Surrogate-model predictions

According to surrogate HSE, Ge on Si's site next to interstitial vanadium (V, which isn't a vacancy) in diamond cubic Si in Fd-3m (remark: shallow levels aren't counted) has a (1+/0) defect level above the top of the valence band of 1.01 eV.
According to ML-predicted r2SCAN, Zr_i, q = +2 in Y3Al5O12 in Ia-3d (garnet) has a kinetic barrier to long-range diffusion of 1.32 eV.
According to ML-HSE06, a complex of Be on the W site and Ti replacing a W atom in 2H-WSe2 in P63/mmc has a complex binding energy, Be_W(0) + Ti_W(0) → Be_W–Ti_W(0) of 0.59 eV.
At the ML-predicted HSE06 level, substitutional Be on the Ga site and Al at a site normally held by Ga side by side in zinc-blende GaAs in F-43m shows a binding energy of the pair in charge state -1 of -0.02 eV.
According to ML-estimated HSE06, a nearest-neighbor pair of a sulfur atom occupying an oxygen site and substitutional sodium on the silicon sublattice in Si2N2O in Cmc21 has a binding energy (Fermi level at mid-gap) of 1.5 eV.
At the surrogate r2SCAN level, H_int, q = -1 in InGaZnO4 (ordered crystalline) shows a migration barrier of 0.96 eV.
At the surrogate r2SCAN level, the +3 state of La_int in AlAs in F-43m (zinc-blende) shows a migration barrier of 1.75 eV.
According to ML-estimated HSE06, the 1NN complex of Li on the Ga sublattice with the V_Ga defect in wurtzite GaN has a charge-conserving binding energy for Li_Ga(0) + v_Ga(+1) → Li_Ga–v_Ga(+1) of 1.85 eV.
According to ML-HSE06, Te replacing an O atom beside an As_O substitution in α-quartz SiO2 (remark: shallow levels aren't counted) has a distance of the +3/+2 level below the conduction band of 7.19 eV.
At the ML-HSE06 level, C on P's site next to Sb on In's site in zinc-blende InP shows a pair binding energy (C_P(-1) + Sb_In(+2) → C_P–Sb_In(+1)) of 0.88 eV.
According to ML-estimated HSE06, the 1NN complex of the Fe_i defect with the Cl_i defect in C in Fd-3m has a binding energy (positive if they attract) (Fermi level at mid-gap) of 1.75 eV.
According to ML-estimated HSE06, the P_O substitutional defect and one Ge atom in place of a host Zr atom on neighbouring sites in HfZrO4 in Pc (an ordered alloy) has a binding energy of the pair in charge state -1 of 1.35 eV.
At the surrogate r2SCAN level, vacancy-mediated Au diffusion in Pt in Fm-3m (fcc, on Pt's site, paired with a vacancy of Pt) shows a long-range migration barrier of 1.35 eV.
At the surrogate HSE06 level, Nb_Al + V_Al complex [-2] in Al2O3 (θ-phase) shows a long-range migration barrier of 2.75 eV.
At the ML-predicted HSE06 level, Sn_i in charge state 0 in cuprite Cu2O shows a migration energy of 0.6 eV.
According to ML-predicted HSE06, a complex of the Co interstitial and a vacancy on the Ge sublattice at nearest-neighbour separation in germanium has a binding energy of the -3 complex of 1.73 eV.
According to ML-HSE06, the nearest-neighbour pair of a single Na interstitial and an extra Cl atom between lattice sites in tetragonal SrTiO3 in I4/mcm has a binding energy (positive if they attract) (between neutral defects) of 0.95 eV.
According to ML-estimated HSE06, the Cl_i defect as a nearest neighbour of the B-on-Si substitution in 3C-SiC (remark: shallow levels aren't counted) has a transition level for +1/0 relative to the VBM of 0.11 eV.
According to ML-r2SCAN, Ru migration by the interstitial mechanism in HfO2 in P21/c (monoclinic, charge +2) has a hopping barrier for long-range diffusion of 3.73 eV.
According to ML-HSE06, La atom at an interstitial site, q = +3 in SiGe (ordered zinc-blende) has a migration enthalpy of 1.72 eV.
At the ML-HSE06 level, one Sn atom in place of a host Al atom adjacent to the Si_N substitutional defect in wurtzite AlN in P63mc shows a binding energy (attraction positive) for Si_N(-1) + Sn_Al(+1) → Si_N–Sn_Al(0) of 1.54 eV.
At the surrogate HSE06 level, Ge atom at an interstitial site with charge +4 in In2O3 (bixbyite) shows a migration barrier of 1.5 eV.
At the ML-predicted r2SCAN level, N migration by the interstitial mechanism in GaP in F-43m (zinc-blende, charge +1) shows a migration barrier of 1.43 eV.
At the ML-estimated hybrid DFT (HSE06) level, a pair made of a vanadium interstitial and a scandium-for-magnesium substitution in magnesium monoxide (MgO) shows a binding energy ((Sc<sub>Mg</sub>-vanadium<sub>i</sub>)<sup>2+</sup> formed from Sc<sub>Mg</sub><sup>+</sup> + vanadium<sub>i</sub><sup>+</sup>, > 0 is attractive) of -0.22 eV.